| compound | space group | system | theory | remark | result |
|---|---|---|---|---|---|
| ordered Sr<sub>0.5</sub>Ca<sub>0.5</sub>TiCrO<sub>6</sub> | C2/m | neutral O vacancy defect (Vac<sub>O</sub>), O-rich conditions | ML-r2SCAN | - | defect formation enthalpy ΔH<sub>f</sub> 2.21 eV |
| MnFr₃H₅ | No. 140 | - | ML-r2SCAN | - | electronic dielectric constant 3.37 |
| SrCd<sub>2</sub>O<sub>3</sub> | Immm | (1 0 0) slab | ML-r2SCAN | - | ionization energy 4.49 eV |
| amorphous La<sub>0.96</sub>Hf<sub>0.04</sub>O<sub>x</sub> | - | - | ML-r²SCAN+rVV10 | a learned potential made the glass | density (d) 6.33 g/cm3 |
| C<sub>10</sub>H<sub>10</sub>N<sub>2</sub>O<sub>4</sub> | P2<sub>1</sub>/c | - | ML-HSE06 | - | predicted VBM–CBM gap 3.69 eV |
| amorphous Zn40Si26In18Ge16 oxide | - | - | ML-r²SCAN+rVV10 | a learned potential made the glass | density (d) 4.67 g/cm3 |
| PtO<sub>2</sub>(010) (Pnnm)/MgI<sub>2</sub>(0001) (P-3m1) heterojunction | - | - | ML-r²SCAN+rVV10 with HSE06 band edges | - | VBO (film − the substrate) -0.68 eV |
| RuSi | Pnma | - | ML-r²SCAN, quasi-harmonic to first order | - | average linear CTE at 300 K (r2SCAN) 6.7 ×10⁻⁶ K⁻¹ |
| Zn5SeS4 | I-4m2 | (001) surface, from the bulk band edges | ML-r2SCAN | - | ionization energy 5.78 eV |
| MoSi2-type TaNi<sub>2</sub> | - | Ni_Ta + Ta_Ni antisite pair, charge: 0 | ML-r2SCAN | - | antisite pair formation energy (nearby sites) 2.71 eV |
| BaSr2Mn12Cu9O36 | Im-3 | - | ML-PBEsol+U | without LO-TO splitting | highest Γ-point phonon frequency 645 cm^-1 |
| TlClO<sub>4</sub> | Pnma | - | ML-r2SCAN | - | shear modulus 6.1 GPa |
| Cu(111)/monolayer antimonene contact | - | - | ML-r²SCAN+rVV10 | - | unrelaxed interfacial cleavage energy 1.23 J/m^2 |
| Pd<sub>2</sub>B(101) (Pnnm) on BaAgSb(0001) (P6<sub>3</sub>/mmc) | - | - | ML-r²SCAN+rVV10 | this method failed a lab check | work of separation 1.14 J/m^2 |
| KYZrO<sub>4</sub> | P-42<sub>1</sub>m | - | ML-HSE06 | - | electronic dielectric constant 3.38 |
| Sr<sub>4</sub>TlAs<sub>3</sub> | R-3m | (0001) slab | ML-r²SCAN+rVV10 | - | ionization energy 3.51 eV |
| SrMoO<sub>4</sub> | I4<sub>1</sub>/a | Sm replacing Mo (Sm<sub>Mo</sub>), Δμ at the growth limit of lowest defect ΔH<sub>f</sub> | ML-r²SCAN with HSE06 band edges | further charges may be stable | formation energy with the Fermi level at midgap 4.17 eV |
| MgSe0.1875Te0.8125/GaSb on InAs(110) | - | - | ML-HSE06 + spin-orbit coupling | this method failed a lab check | CBO (second layer − the first layer) -0.60 eV |
| amorphous Fe<sub>0.6</sub>Zn<sub>0.26</sub>Mg<sub>0.1</sub>La<sub>0.04</sub> | - | - | ML-r2SCAN | a learned potential made the glass; the modulus is about 15% above a fully relaxed glass's | elastic modulus 92 GPa |
| Pb<sub>4</sub>O<sub>2</sub>SBr<sub>2</sub> | C2/m | (0 0 1) slab | ML-r²SCAN+rVV10 | - | specific surface energy 0.24 J/m^2 |
| Pt<sub>6</sub>AuZn | Fmmm | - | ML-r2SCAN | - | room-temperature resistivity 15.1 μΩ·cm |
| Ba9Ca3Al4Fe8O30 | P1 | - | ML-HSE06, on the structure from r²SCAN+U | - | electronic dielectric constant 3.73 |
| K<sub>4</sub>CdMo<sub>3</sub>Cl<sub>21</sub> | P2<sub>1</sub>2<sub>1</sub>2<sub>1</sub> | - | ML-r²SCAN+U | without LO-TO splitting | highest Γ-point phonon frequency 389 cm^-1 |
| Zr<sub>2</sub>Ru | I4/mcm | (2 1 1) slab | ML-r2SCAN | - | workfunction 3.79 eV |
| Fe<sub>4</sub>Rh<sub>3</sub>Ir<sub>9</sub> | Pm-3n | - | ML-r2SCAN | - | shear modulus 157 GPa |
| Bi<sub>2</sub>Cu<sub>2</sub>O<sub>2</sub>SeS | P4mm | neutral Cu vacancy defect (Vac<sub>Cu</sub>), Cu-rich conditions | ML-r2SCAN | - | defect formation enthalpy ΔH<sub>f</sub> -0.01 eV |
| Pb<sub>3</sub>O<sub>4</sub>(110) (Pbam)/InSiTe<sub>3</sub>(0001) (P-31m) heterojunction | - | - | ML-r²SCAN+rVV10 with HSE06 band edges | - | VBO (film − the substrate) -0.33 eV |
| GaAs<sub>1−x</sub>Sb<sub>x</sub> (x = 0.0625)/Al<sub>0.25</sub>Ga<sub>0.75</sub>As<sub>0.625</sub>Sb<sub>0.375</sub> on AlAs(001) | - | - | ML-HSE06 + spin-orbit coupling | this method failed a lab check | CBO (second layer − the first layer) 0.36 eV |
| Fe<sub>2</sub>MoO<sub>4</sub> | C2/m | - | ML-r2SCAN | - | electronic dielectric constant 8.1 |
| Ru(0001) on PbO(001) (litharge structure) | - | - | ML-r²SCAN+rVV10 | this method failed a lab check | work of separation 1.10 J/m^2 |
| AgBSe<sub>2</sub> | I-42m | absolute temperature 300 K | ML-r2SCAN | - | isotopically pure lattice thermal conductivity 1.08 W/(m K) |
| Sc<sub>2</sub>Ti<sub>3</sub>Ga<sub>2</sub>Fe<sub>3</sub>O<sub>14</sub> | P2<sub>1</sub>/m | - | ML-r²SCAN+U | without LO-TO splitting | highest Γ-point phonon frequency 743 cm^-1 |